compound  method  remark  result
Ba₀.₅Ca₀.₅Hf₀.₂₅Sn₀.₇₅O₃/LaScO₃ interface, (001) orientation, at the in-plane lattice constant of GdScO₃  an ML model of a dielectric-dependent hybrid+SOC  this method failed a lab check  valence-band edge of Ba₀.₅Ca₀.₅Hf₀.₂₅Sn₀.₇₅O₃ above that of LaScO₃ -0.82 eV
LaScO3/LaAl0.75Sc0.25O3 on BaHf0.25Ti0.75O3(001)  an ML model of a dielectric-dependent hybrid+SOC  this method failed a lab check  valence-band edge of LaScO₃ above that of LaAl₀.₇₅Sc₀.₂₅O₃ -0.09 eV
β-Al₀.₇₅In₀.₅Ga₀.₇₅O₃/β-AlIn₀.₅Ga₀.₅O₃ interface, (2̄01) orientation, at the in-plane lattice constant of β-In₀.₂₅Ga₁.₇₅O₃  an ML model of a dielectric-dependent hybrid+SOC  this method failed a lab check  valence-band edge of β-Al₀.₇₅In₀.₅Ga₀.₇₅O₃ above that of β-AlIn₀.₅Ga₀.₅O₃ 0.07 eV
β-Al₀.₂₅In₀.₅Ga₁.₂₅O₃/β-Al₀.₇₅In₀.₂₅GaO₃ interface, (001) orientation, at the in-plane lattice constant of β-Al₀.₇₅In₀.₅Ga₀.₇₅O₃  an ML model of a dielectric-dependent hybrid+SOC  this method failed a lab check  valence-band edge of β-Al₀.₂₅In₀.₅Ga₁.₂₅O₃ above that of β-Al₀.₇₅In₀.₂₅GaO₃ 0.15 eV
CaSnO3/NaTa0.25Nb0.75O3 on SrHfO3(001)  an ML model of a dielectric-dependent hybrid+SOC  this method failed a lab check  valence-band edge of CaSnO₃ above that of NaTa₀.₂₅Nb₀.₇₅O₃ -0.85 eV
BaHf0.75Ti0.25O3/LaAl0.5Sc0.5O3 on YInO3(001)  an ML model of a dielectric-dependent hybrid+SOC  this method failed a lab check  valence-band edge of BaHf₀.₇₅Ti₀.₂₅O₃ above that of LaAl₀.₅Sc₀.₅O₃ -0.21 eV
BaZrO₃/Ca₀.₅Pb₀.₅ZrO₃ interface, (001) orientation, at the in-plane lattice constant of Sr₀.₅Pb₀.₅HfO₃  an ML model of a dielectric-dependent hybrid+SOC  this method failed a lab check  valence-band edge of BaZrO₃ above that of Ca₀.₅Pb₀.₅ZrO₃ -1.40 eV
PbHf₀.₅Ge₀.₅O₃/KTaO₃ interface, (001) orientation, at the in-plane lattice constant of GdScO₃  an ML model of a dielectric-dependent hybrid+SOC  this method failed a lab check  valence-band edge of PbHf₀.₅Ge₀.₅O₃ above that of KTaO₃ 0.91 eV
LaAl₀.₇₅Ga₀.₂₅O₃/KNbO₃ interface, (001) orientation, at the in-plane lattice constant of BaSnO₃  an ML model of a dielectric-dependent hybrid+SOC  this method failed a lab check  valence-band edge of LaAl₀.₇₅Ga₀.₂₅O₃ above that of KNbO₃ -0.12 eV
KTaO₃/AgTaO₃ interface, (001) orientation, at the in-plane lattice constant of La₀.₅Y₀.₅Sc₀.₅Lu₀.₅O₃  an ML model of a dielectric-dependent hybrid+SOC  this method failed a lab check  valence-band edge of KTaO₃ above that of AgTaO₃ -0.52 eV
NaTa0.75Nb0.25O3/LaGaO3 on NaTa0.75Nb0.25O3(001)  an ML model of a dielectric-dependent hybrid+SOC  this method failed a lab check  valence-band edge of NaTa₀.₇₅Nb₀.₂₅O₃ above that of LaGaO₃ -0.17 eV
BaTiO₃/SrHfO₃ interface, (001) orientation, at the in-plane lattice constant of Ba₀.₅Pb₀.₅Hf₀.₇₅Sn₀.₂₅O₃  an ML model of a dielectric-dependent hybrid+SOC  this method failed a lab check  valence-band edge of BaTiO₃ above that of SrHfO₃ 0.91 eV
PbZr₀.₂₅Sn₀.₇₅O₃/SrHf₀.₅Sn₀.₅O₃ interface, (001) orientation, at the in-plane lattice constant of SrSnO₃  an ML model of a dielectric-dependent hybrid+SOC  this method failed a lab check  valence-band edge of PbZr₀.₂₅Sn₀.₇₅O₃ above that of SrHf₀.₅Sn₀.₅O₃ 1.21 eV
BiAl₀.₇₅Sc₀.₂₅O₃/K₀.₅Ag₀.₅Ta₀.₂₅Nb₀.₇₅O₃ interface, (001) orientation, at the in-plane lattice constant of LSAT  an ML model of a dielectric-dependent hybrid+SOC  this method failed a lab check  valence-band edge of BiAl₀.₇₅Sc₀.₂₅O₃ above that of K₀.₅Ag₀.₅Ta₀.₂₅Nb₀.₇₅O₃ 0.20 eV
β-Al₀.₇₅In₀.₅Ga₀.₇₅O₃/β-(Al₀.₇₅Ga₀.₂₅)₂O₃ interface, (010) orientation, at the in-plane lattice constant of β-AlIn₀.₂₅Ga₀.₇₅O₃  an ML model of a dielectric-dependent hybrid+SOC  this method failed a lab check  valence-band edge of β-Al₀.₇₅In₀.₅Ga₀.₇₅O₃ above that of β-Al₁.₅Ga₀.₅O₃ 0.21 eV
Ca0.5Pb0.5ZrO3/BaSn0.25Ti0.75O3 on La0.5Y0.5ScO3(001)  an ML model of a dielectric-dependent hybrid+SOC  this method failed a lab check  valence-band edge of Ca₀.₅Pb₀.₅ZrO₃ above that of BaSn₀.₂₅Ti₀.₇₅O₃ 1.06 eV
KTa0.75Nb0.25O3/KTa0.5Nb0.5O3 on SrTiO3(001)  an ML model of a dielectric-dependent hybrid+SOC  this method failed a lab check  valence-band edge of KTa₀.₇₅Nb₀.₂₅O₃ above that of KTa₀.₅Nb₀.₅O₃ -0.04 eV
SrHfO₃/BaSnO₃ interface, (001) orientation, at the in-plane lattice constant of Sr₀.₅Pb₀.₅Sn₀.₇₅Ti₀.₂₅O₃  an ML model of a dielectric-dependent hybrid+SOC  this method failed a lab check  valence-band edge of SrHfO₃ above that of BaSnO₃ 0.18 eV
β-Al₁.₂₅In₀.₅Ga₀.₂₅O₃/β-(Al₀.₆₂₅Ga₀.₃₇₅)₂O₃ interface, (010) orientation, at the in-plane lattice constant of β-Al₁.₂₅In₀.₅Ga₀.₂₅O₃  an ML model of a dielectric-dependent hybrid+SOC  this method failed a lab check  valence-band edge of β-Al₁.₂₅In₀.₅Ga₀.₂₅O₃ above that of β-Al₁.₂₅Ga₀.₇₅O₃ -0.09 eV
NaTaO₃/CaHfO₃ interface, (001) orientation, at the in-plane lattice constant of YScO₃  an ML model of a dielectric-dependent hybrid+SOC  this method failed a lab check  valence-band edge of NaTaO₃ above that of CaHfO₃ 0.19 eV
LaGaO₃/BiScO₃ interface, (001) orientation, at the in-plane lattice constant of Na₀.₅Ag₀.₅SbO₃  an ML model of a dielectric-dependent hybrid+SOC  this method failed a lab check  valence-band edge of LaGaO₃ above that of BiScO₃ -1.11 eV
PbTiO₃/CaTiO₃ interface, (001) orientation, at the in-plane lattice constant of LSAT  an ML model of a dielectric-dependent hybrid+SOC  this method failed a lab check  valence-band edge of PbTiO₃ above that of CaTiO₃ 1.30 eV
β-In0.25Ga1.75O3/β-Al0.75Ga1.25O3 on β-Al1.5In0.5O3(001)  an ML model of a dielectric-dependent hybrid+SOC  this method failed a lab check  valence-band edge of β-In₀.₂₅Ga₁.₇₅O₃ above that of β-Al₀.₇₅Ga₁.₂₅O₃ 0.03 eV
K0.5Na0.5SbO3/SrTiO3 on Sr0.5Pb0.5SnO3(001)  an ML model of a dielectric-dependent hybrid+SOC  this method failed a lab check  valence-band edge of K₀.₅Na₀.₅SbO₃ above that of SrTiO₃ -0.71 eV